Predictions of a model fitted to DFT for real and hypothetical materials:

When Ta2VMo3 in P4/mmm is calculated with ML-DFT (r2SCAN), the heat of formation is -0.1 eV atom⁻¹. We ran ML-r2SCAN+U on Rb24Mn3GeBr32 in I4/mmm and found that its heat of formation is -1.8 eV atom⁻¹.